Calculated results with some random noise added

At the approximate HSE06 level, the Nb_Hf–Ba_Hf pair in baddeleyite-type HfO2 (remark: the host may rearrange around Ba_Hf–Nb_Hf(+2); a lower state of Ba_Hf–Nb_Hf(+2) may be missing; the host may rearrange around Ba_Hf(+1); a lower state of Ba_Hf(+1) may be missing) shows a binding energy (positive if they attract) (Ba_Hf(+1) + Nb_Hf(+1) → Ba_Hf–Nb_Hf(+2)) of 0.05 eV.